* Sc2MnPd9 (space group No. 123): ML-r2SCAN predicted band-gap energy 0.00 eV